Estimates, from a fitted model

Table. ML-estimated E_g [electron volts].
Sr0.9Ga0.1O = 5.14
Ag2AsCuSe3 = 1.59
Na4S17Sb6 = 1.98
Ga0.89Ge0.0144Li4.37Se4Sn0.2256 = 2.67
BaFe1.79Se2.25S0.75 = 0.22
P2S8Ni3 = 1.72
CuGa0.72In0.28Se2 = 1.42
AsRbS2 = 2.41
Zn2Cr0.1Pb0.9O2 (#15) = 1.61
Lu2Mg0.92Hg0.08S4 = 3.02
MgCu1.07Ag0.93SnS4 = 1.76
AgGdLaS3 = 2.29
Rb4HgPt2I14 = 1.36
CsMg4PPrSb3 = 0.94
Rb4SnBr6 = 3.52
Cu2Na3O6P = 2.43